# Machine-learning estimates for materials that may not exist (not calculations)

Formula	Space group	Case	Method	Remark	Result
(3-1-21) Ca6Pb7O21 surface	No. 148	-	ML-r2SCAN	-	E_surf 0.91 J m-2
KIn3Sb2Se2	No. 4	temperature: 300	ML-r2SCAN+rVV10	-	directionally averaged lattice thermal conductivity κl at 300 K for a monoisotopic composition (Peierls–Boltzmann equation, r2SCAN) 1.54 W m⁻¹ K⁻¹
(10-1) Sr3P6O6N8 surface	No. 6	from the bulk band edges	ML-r2SCAN	-	VBM depth below vacuum 5.61 eV
nickel tantalate	No. 136	temp. 300 K	ML-r2SCAN+U	-	isotopically pure lattice thermal conductivity 6.6 W m⁻¹ K⁻¹
ScSCl	No. 59	Sn_Sc	an ML model of the study of a defect (r2SCAN+rVV10, against HSE06's band edges)	further charges may be stable	defect formation energy for a midgap Fermi level, minimized over the allowed atomic chemical potentials 0.60 eV
(10-10) Ce2Ni12P7 surface	No. 174	-	ML-RPBE	-	H adsorption energy (RPBE) -0.57 eV
Pr7LuTi4Ni4O24	No. 169	-	ML-r2SCAN+U and HSE06	-	high-frequency dielectric constant 4.72
amorphous SiO2/HfO2 with a mixed-oxide dipole layer (75% Be, 25% W)	-	-	ML-r2SCAN	a learned potential made the glass; this method failed a lab check; the HfO2 is largely crystalline	Vth shift 0.095 V
Mg2WO4S	No. 13	-	ML-r2SCAN	-	predicted energy band gap 2.03 eV
ZrNiPtGa	No. 119	-	ML-r2SCAN	-	shear modulus 40.2 GPa
BiPdO3	Imm2	-	ML-r2SCAN	without LO-TO splitting	ω_max(Γ) 584 cm^-1
Y6FeGe2S14	No. 143	-	ML-r2SCAN	without LO-TO splitting	ω_max(Γ) 429 cm^-1
Rb4GeSe4	No. 62	-	ML-r2SCAN+rVV10	-	static relative permittivity 7.1
TaTi4SnS11	P-3	-	ML-r2SCAN	-	electron-phonon resistivity at 300 K 120 micro-ohm cm
NiZnSb	F-43m	(100) surface	ML-r2SCAN	-	adsorption energy E_ads of C at the r2SCAN level 3.23 eV
KGaSe3	No. 1	neutral V_Se, Se-rich	ML-r2SCAN+rVV10	-	defect formation enthalpy ΔHf 0.81 eV